Machine-learning estimates, not calculations

ML-estimated DFT (r2SCAN) predicts that interstitial P diffusion in aluminium arsenide (charge state -1) has a migration barrier of 0.95 eV. estimated DFT (r2SCAN) gives W migration by the interstitial mechanism in SiC (P63mc) (4H, charge +1) a migration barrier of 2.44 eV. ML-DFT (r2SCAN) predicts that interstitial Hf diffusion in tetragonal zirconium(IV) oxide (P4$_2$/nmc, #137) (charge state +2) has a migration barrier of 2.25 eV. ML-estimated hybrid DFT (HSE06) predicts that interstitial C diffusion in cadmium(II) telluride (charge state -2) has a migration barrier of 1.05 eV. ML-DFT (r2SCAN) predicts that interstitial C diffusion in rhombohedral yttrium oxide fluoride (R$\bar{3}$m, #166) (charge state 0) has a migration barrier of 1.61 eV. ML-DFT (r2SCAN) predicts that Pd migration by the interstitial mechanism in La2O3 (P-3m1) (hexagonal, charge +2) has a migration barrier of 1.5 eV. estimated DFT (r2SCAN) gives V$_\text{Ge}$-mediated Ga$_\text{Ge}$ diffusion in rutile germanium(IV) oxide (P4$_2$/mnm, #136) (charge state -5) a migration barrier of 2.31 eV.